Machine-learning estimates (not simulated directly):

* Fe₃SbP₂O₁₂ (Cmmm, no. 65): ML-r2SCAN+U and HSE06 highest longitudinal-optic (LO) polar mode frequency 1105 cm^-1
* KO₃ (P2₁/c, no. 14): ML-r2SCAN and HSE06 highest longitudinal-optic (LO) polar mode frequency 1097 cm^-1
* Na₃Mn₃Fe₂MoO₁₂ (P1, no. 1): ML-r2SCAN+U and HSE06 highest longitudinal-optic (LO) polar mode frequency 796 cm^-1
* Li₂ZnF₄ (Imma, no. 74): ML-DFT (r2SCAN) highest longitudinal-optic (LO) polar mode frequency 598 cm^-1
* LiRaAs (P6₃/mmc, no. 194): ML-r2SCAN and r2SCAN+rVV10 highest longitudinal-optic (LO) polar mode frequency 379 cm^-1
* BaFeInO4 (P21/c): ML-DFT (r2SCAN) highest longitudinal-optic (LO) polar mode frequency 738 cm^-1
* SiAg2GeS4 (P3221): ML-DFT (r2SCAN) highest longitudinal-optic (LO) polar mode frequency 563 cm^-1
* Pu₃ZnCo₄TePd₃O₂₄ (P3̄1c, no. 163): ML-r2SCAN+U and HSE06 highest longitudinal-optic (LO) polar mode frequency 767 cm^-1
* La₃HGeS₇ (P6₃, no. 173): ML-DFT (r2SCAN) highest longitudinal-optic (LO) polar mode frequency 1343 cm^-1
* NaBaIrH₆ (F4̄3m, no. 216): ML-DFT (r2SCAN) highest longitudinal-optic (LO) polar mode frequency 1849 cm^-1
* BaRaCa₆O₈ (P2₁/m, no. 11): ML-DFT (r2SCAN) highest longitudinal-optic (LO) polar mode frequency 540 cm^-1
* CaSnN₂ (Pna2₁, no. 33): ML-DFT (r2SCAN) highest longitudinal-optic (LO) polar mode frequency 695 cm^-1
* SrTm₂Sc₂O₇ (P3̄m1, no. 164): ML-DFT (r2SCAN) highest longitudinal-optic (LO) polar mode frequency 746 cm^-1
* MgHg₂Cd₂Te₅ (P3̄, no. 147): ML-r2SCAN+rVV10 and r2SCAN highest longitudinal-optic (LO) polar mode frequency 269 cm^-1
* Dy₃Sc₂H₆Cl₅O₈ (P2₁/m, no. 11): ML-DFT (r2SCAN) highest longitudinal-optic (LO) polar mode frequency 3768 cm^-1
* AgRhSe₂ (R3̄m, no. 166): ML-DFT (r2SCAN) highest longitudinal-optic (LO) polar mode frequency 270 cm^-1
* Y₂Al₂SiS₈ (Cmc2₁, no. 36): ML-DFT (r2SCAN) highest longitudinal-optic (LO) polar mode frequency 609 cm^-1
* NiGaAlSe₄ (P4/nbm, no. 125): ML-r2SCAN+rVV10 and r2SCAN highest longitudinal-optic (LO) polar mode frequency 410 cm^-1
* CrH₂P₃O₁₀ (P2₁/c, no. 14): ML-r2SCAN+U and HSE06 highest longitudinal-optic (LO) polar mode frequency 3076 cm^-1
* YCrS₃ (Pnma, no. 62): ML-r2SCAN and PBEsol+U highest longitudinal-optic (LO) polar mode frequency 379 cm^-1
* Ca2CuO2F2 (I4/mmm): ML-PBEsol+U highest longitudinal-optic (LO) polar mode frequency 647 cm^-1
* Sc3Si6N11 (P4bm): ML-DFT (r2SCAN) highest longitudinal-optic (LO) polar mode frequency 1202 cm^-1
* Li₂NiSiO₄ (Pmn2₁, no. 31): ML-r2SCAN+U and HSE06 highest longitudinal-optic (LO) polar mode frequency 1018 cm^-1
* NiMnZr₂O₇ (C2, no. 5): ML-r2SCAN+U and HSE06 highest longitudinal-optic (LO) polar mode frequency 820 cm^-1